Crystal	Symmetry	System	Functional	Remark	Formation energy at the VBM for charge state +1 [eV]
Mg3ZnSe4	No. 215	Y substitutional on Zn, in the growth that favours it most	ML-r2SCAN+rVV10 with HSE06 band edges	further charges may be stable	-0.93
yttrium sulfide	No. 70	Zr substitutional on Y, in the growth that favours it most	ML-r2SCAN with HSE06 band edges	further charges may be stable	-1.97
AgPS2	C2/c	Ag vacancy, in the growth that favours it most	ML-r2SCAN with HSE06 band edges	further charges may be stable	0.88
Cd2Si3Se4S4	No. 81	Rb substitutional on S, in the growth that favours it most	ML-r2SCAN+rVV10 with HSE06 band edges	further charges may be stable	0.39